Machine-learning estimates, not calculations

A S substitutional on C neighboring a S substitutional on C (S_C–S_C) in 4H-SiC was studied in estimated hybrid DFT (HSE06) (remark: shallow levels aren't counted), where its transition level above valence band (+2/+1) equals 2.72 eV.
Within ML-predicted DFT (r2SCAN), diffusion of the Lu_Al-V_Al complex in Al2O3 (R-3c) (corundum, triply negative) is found to have a migration barrier of 2.55 eV.
A Cr interstitial neighboring a Fe interstitial (Cr_i–Fe_i) in ordered Hf0.5Zr0.5O2 (Pc) (compositionally ordered alloy) was studied in surrogate hybrid DFT (HSE06), where its binding energy (positive if they attract) (Cr_i(+3) + Fe_i(+2) → Cr_i–Fe_i(+5)) equals -0.67 eV.
Within ML-estimated hybrid DFT (HSE06), substitutional As neighboring a Fe interstitial (As_Si–Fe_i) in diamond cubic Si (remark: shallow levels aren't counted) is found to have a transition level above valence band (+1/0) of 1.05 eV.
Within surrogate hybrid DFT (HSE06), interstitial vanadium diffusion in AlN (P6_3mc) (wurtzite, triply positive) is found to have a migration barrier of 1.95 eV.
Al on W's site next to Si on Se's site in 2H-WSe2 (P63/mmc) was studied in estimated hybrid DFT (HSE06), where its binding energy (positive if they attract) (Al_W(0) + Si_Se(0) + h⁺ → Al_W–Si_Se(+1)) equals 0.86 eV.
A P substitutional on O neighboring a Sr substitutional on Ge (P_O–Sr_Ge) in alpha-quartz GeO2 was studied in ML-hybrid DFT (HSE06), where its binding energy (positive if they attract) (P_O(0) + Sr_Ge(-2) → P_O–Sr_Ge(-2)) equals 0.86 eV.
A H interstitial neighboring a K interstitial (H_i–K_i) in baddeleyite-type HfO2 was studied in ML-hybrid DFT (HSE06), where its binding energy (positive if they attract) (H_i(-1) + K_i(+1) → H_i–K_i(0)) equals 0.54 eV.
A Sc substitutional on Y neighboring a Mn interstitial (Sc_Y–Mn_i) in cubic Y2O3 was studied in ML-hybrid DFT (HSE06) (remark: shallow levels aren't counted), where its transition level above valence band (+1/0) equals 3.72 eV.
An Al substitutional on Hf neighboring a Ta substitutional on Si (Al_Hf–Ta_Si) in zircon-type HfSiO4 was studied in ML-hybrid DFT (HSE06) (remark: shallow levels aren't counted), where its transition level above valence band (-1/-2) equals 6.25 eV.
Ba on Ga's site next to Cl on O's site in beta-Ga2O3 (C2/m) was studied in ML-estimated hybrid DFT (HSE06), where its binding energy (positive if they attract) (Ba_Ga(+1) + Cl_O(+1) → Ba_Ga–Cl_O(+2)) equals 0.2 eV.
Within surrogate hybrid DFT (HSE06), a Ge substitutional on Ga neighboring a Si substitutional on As (Ge_Ga–Si_As) in zincblende GaAs is found to have a binding energy (positive if they attract) (between neutral defects) of 1.93 eV.
Within surrogate hybrid DFT (HSE06), a Mo substitutional on Zr neighboring a Sb substitutional on Zr (Mo_Zr–Sb_Zr) in monoclinic ZrO2 (P2_1/c) is found to have a binding energy (positive if they attract) (Fermi level at mid-gap) of -0.15 eV.
An Ag substitutional on Ge neighboring an I substitutional on Ge (Ag_Ge–I_Ge) in zincblende Si0.5Ge0.5 (compositionally ordered alloy) was studied in estimated hybrid DFT (HSE06), where its binding energy (positive if they attract) (Ag_Ge(-1) + I_Ge(+1) → Ag_Ge–I_Ge(0)) equals 1.33 eV.
A Mg substitutional on Zn neighboring a F interstitial (Mg_Zn–F_i) in wurtzite ZnO was studied in estimated hybrid DFT (HSE06), where its binding energy (positive if they attract) (between neutral defects) equals 0.31 eV.
Within surrogate hybrid DFT (HSE06), a Sn substitutional on Si neighboring a Sn substitutional on Si (Sn_Si–Sn_Si) in alpha-quartz SiO2 (remark: shallow levels aren't counted) is found to have a transition level above valence band (0/-1) of 5.94 eV.
Within surrogate DFT (r2SCAN), Co migration by the interstitial mechanism in BN (P63/mmc) (hexagonal, charge 0) is found to have a migration barrier of 0.16 eV.
Within ML-hybrid DFT (HSE06), As on C's site next to interstitial Cl in C (Fd-3m) (remark: shallow levels aren't counted) is found to have a transition level above valence band (+1/0) of 2.87 eV.
C on O's site next to Cl on O's site in hexagonal La2O3 (P-3m1) was studied in ML-hybrid DFT (HSE06) (remark: shallow levels aren't counted), where its transition level above valence band (-2/-3) equals 5.27 eV.
Within estimated hybrid DFT (HSE06), a B substitutional on Ga neighboring a Fe substitutional on In (B_Ga–Fe_In) in InGaZnO4 (P2/m) (compositionally ordered alloy) is found to have a binding energy (positive if they attract) (B_Ga(0) + Fe_In(0) → B_Ga–Fe_In(0)) of -0.01 eV.
A Nb substitutional on Be neighboring an Y substitutional on Be (Nb_Be–Y_Be) in wurtzite BeO (P6_3mc) was studied in ML-predicted hybrid DFT (HSE06), where its binding energy (positive if they attract) (Nb_Be(+1) + Y_Be(+1) → Nb_Be–Y_Be(+2)) equals -0.28 eV.
A Mo substitutional on In neighboring a Co interstitial (Mo_In–Co_i) in c-In2O3 was studied in estimated hybrid DFT (HSE06) (remark: shallow levels aren't counted), where its transition level above valence band (+3/+2) equals 1.81 eV.
A Ga substitutional on Si neighboring an I substitutional on O (Ga_Si–I_O) in zircon-type ZrSiO4 was studied in surrogate hybrid DFT (HSE06) (remark: shallow levels aren't counted), where its transition level above valence band (+2/+1) equals 0.94 eV.
Sc_i diffusion in ZnSe (F-43m) (zinc-blende, triply positive) was studied in estimated DFT (r2SCAN), where its migration barrier equals 1.38 eV.
An Al substitutional on Mg neighboring a Zn substitutional on Mg (Al_Mg–Zn_Mg) in periclase (MgO) was studied in surrogate hybrid DFT (HSE06), where its binding energy (positive if they attract) (Fermi level at the conduction band's bottom) equals 0.65 eV.
Within surrogate DFT (r2SCAN), Ag migration by the interstitial mechanism in LiTaO3 (R3c) (rhombohedral, charge 0) is found to have a migration barrier of 1.27 eV.
Within ML-predicted hybrid DFT (HSE06), P on Ga's site next to interstitial N in wurtzite GaN (P63mc) (remark: shallow levels aren't counted) is found to have a transition level below conduction band (+2/+1) of 2.33 eV.